According to ML-r2SCAN, ZrRhZn2 (Pmmn) has a universal anisotropy index of 0.70.
According to ML-r2SCAN, BaCa2(PO4)2 (R-3) has a universal anisotropy index of 0.87.
According to ML-r2SCAN, NaBa4CuO4(CO3)2 (#121) has a universal anisotropy index of 0.36.
At the ML-r2SCAN level, intermetallic CuAg2Zn6 (#65) shows a universal anisotropy index of 4.1.
According to ML-r2SCAN, intermetallic Hf4ZrNi (#123) has a universal anisotropy index of 0.59.
At the ML-r2SCAN level, BaGd2AlSi5Pd2 (#7) shows a universal anisotropy index of 0.263.
At the ML-r2SCAN level, SrMnNiB2Ru (Pnma) shows a universal anisotropy index of 0.82.
At the ML-r2SCAN level, intermetallic ScPdRhMn (#216) shows a universal anisotropy index of 3.5.
At the ML-r2SCAN+rVV10 level, BaBeAlS2F3 (#119) shows a universal anisotropy index of 0.92.
At the ML-r2SCAN level, Li14Ti7Cr2S24 (lithium titanium chromium sulfide) (#4) shows a universal anisotropy index of 0.39.
According to ML-r2SCAN, Ta5Cr4Ru (C2/m) has a universal anisotropy index of 0.248.
According to ML-r2SCAN, V2MgN (vanadium magnesium nitride) (#63) has a universal anisotropy index of 0.37.
At the ML-r2SCAN level, La3Cu3Ir2Au (Amm2) shows a universal anisotropy index of 0.40.
According to ML-r2SCAN, HfRhGe (hafnium rhodium germanide) (#62) has a universal anisotropy index of 0.182.
According to ML-r2SCAN, YCAl2 (#166) has a universal anisotropy index of 0.62.
At the ML-r2SCAN level, Sr2LaMgBi5P5Au2 (#71) shows a universal anisotropy index of 1.56.
At the ML-r2SCAN level, intermetallic MgZrZnAl (#47) shows a universal anisotropy index of 0.35.
At the ML-r2SCAN+rVV10 level, C14H10CdN6O4 (#9) shows a universal anisotropy index of 4.6.
According to ML-r2SCAN, LuTaO4 (P2/c) has a universal anisotropy index of 0.63.
According to ML-r2SCAN, Ba3La2PrCu4Ge2O15 (#160) has a universal anisotropy index of 0.210.
According to ML-r2SCAN+rVV10, HgBiSn2Se4 (mercury bismuth tin selenide) (#10) has a universal anisotropy index of 2.42.
At the ML-r2SCAN level, LaPd2NiPt2Al3 (#38) shows a universal anisotropy index of 0.30.
According to ML-r2SCAN+U, BaZn(SO3)F2 (#176) has a universal anisotropy index of 0.29.
At the ML-r2SCAN level, intermetallic Zr5Mg3 (#193) shows a universal anisotropy index of 0.31.